Output of a DFT surrogate for known or invented materials (not calculations)

| Formula | Functional | Remark | Elastic modulus (E) [GPa] |
|---|---|---|---|
| amorphous Bi39Cu27Si34 alloy (at.%) | ML-r2SCAN | a learned potential made the glass; the modulus is about 15% above a fully relaxed glass's | 46 |
| a-HfO2–ZrO2–La2O3–Al2O3 (53.3 mol% HfO2, 28.4 mol% ZrO2, 13.6 mol% La2O3, 4.7 mol% Al2O3) | ML-r2SCAN+rVV10 | a learned potential made the glass | 123 |